Estimates, from a fitted model

Columns: ML-estimated elastic constant C12 [GPa]; ML-estimated highest Raman-active frequency [cm⁻¹]
Fe3 S6 Sb2, 31 380
Mo3Sb3.37Te3.63, 57 280
O4 Pd1 Zr1, 130 730
Cl9 Ga1 Ni3, 21 400
Na0.3Cs0.7SmTe2, 15 150
Zr2Ho2O7, 100 790
Ag0.99Au0.01, 90 170
Br7 Cs1 Dy2, 9 200
Ag1 B1, 80 960
Rb0.99Cs0.01AlF4, 30 630
Gd6 Mo1 O12, 110 760
Co0.8Ni0.2 (P63/mmc), 160 280
Re0.4Ni0.6, 220 260
In2 Ni1 O4, 140 660
ScI3 (scandium(III) iodide), 7.9 250
PdBr1.6Cl0.4, 17 320
Ge3 N5, 140 950
Ta0.75Ti0.25C0.91, 130 670
C1 Ni2 Si2 Y1, 110 650
CrAs2, 49 320
HC4N4, 10 3400
Ti(WO4)2, 74 1000
Gd5 In1, 29 130
Fe2.2Ga0.8O4, 150 690